Estimates, from a fitted model

Columns: ML-estimated formation enthalpy [eV/atom]; ML-estimated volume per atom [Å³]; ML-estimated bulk modulus B [gigapascals]; ML-estimated Debye temperature Θ_D [kelvins]
K₄CuO₃ | -1.34 19.6 38 282
Co₀.₉₈Ni₀.₀₂F₂ | -2.34 11.7 110 425
rhenium ditelluride | -0.13 25 43 173
Sr3Li5Ni2H15 | -0.46 10.1 41 485
Ga₂Rh | -0.57 15.1 140 356
lithium hexafluoroferrate | -2.95 10.2 56 500
PbRuS₄ | -0.43 19.9 59 249
Tl₂TeMo₂Se₂S₂ | -0.58 24 43 174
Ni₂KSi | -0.23 20 47 263
ScTe₂ | -1.12 28 47 225
NaTaI₆ | -0.71 39 11 97.9
barium gallate | -2.59 15.5 80 356
barium arsenide | -1.24 37 34 175
LiSe | -1.04 19.8 27 262
Ba2As6O17 | -1.86 13.5 66 378
NiHCl₃ | -0.92 18.8 19 229
KB₅.₅₇N₀.₁ | -0.18 10.8 130 839
Ca₇Ti₂H₆O₁₄ | -2.69 11.5 75 482
Sc4GeO4 | -3.02 14.3 130 550
AgSe₂ | -0.08 23 56 186
La3Pt22 | -0.45 17.3 200 250
Li2ZnTeCO6 | -1.75 11.9 47 351
Li₆CaZnFeCl₁₂ | -1.94 20 31 298
Ti2FePd (Pm-3m) | -0.40 14.6 160 348